Values estimated by a neural network for possibly hypothetical materials (not simulated directly).

ML-r²SCAN gives melt-quenched amorphous (In2O3)0.613(SnO2)0.226(WO3)0.161 (remark: a learned potential made the glass) a dielectric constant κ (static) of 17. ML-HSE06 gives Ca2(NbO4)Cl in Pbcm an ε∞ of 3.2. ML-r2SCAN+rVV10 gives Rb6Sn3Ge4B2S18 in P2_1 a mh* of 9 m₀. ML-r2SCAN+rVV10 predicts that lutetium oxide (110) covered by molybdenum disilicide (001) (remark: this method failed a lab check) has an ideal work of separation (W_sep) of 1.6 J/m^2. ML-r²SCAN predicts that the (001) surface plane of Hf2SeAsTe2 in P-4m2 has a work function φ of 4.7 eV. ML-HSE06 with spin–orbit coupling gives In0.5625Al0.4375As/InSb on InP(001) (remark: this method failed a lab check) a valence band offset of In0.5625Al0.4375As with respect to InSb of -1.4 eV. ML-r2SCAN with HSE06 band edges gives Al_Mg in ordered Mg0.875Hg0.125O in Fm-3m (remark: further charges may be stable) a charge-state transition level (+/0) referenced to the VBM of 3.1 eV. ML-r²SCAN predicts that ZnCo5Ga4 in P4/mmm has a ΔEf of -0.1 eV per atom. ML-GW (G0W0@r2SCAN) predicts that PbNi3V2O8(OH)2 in R-3m has an estimated energy gap of 3.3 eV. ML-r2SCAN with HSE06's shift predicts that melt-quenched amorphous Hf47In20Se33 (remark: a learned potential made the glass; this method failed a lab check) has an estimated Tauc gap of 2.1 eV. ML-HSEsol gives Sn6PH3 in Cmc2_1 an ε∞ of 13. ML-r2SCAN+rVV10 gives NpPo in Fm-3m a modulus of rigidity of 22 GPa.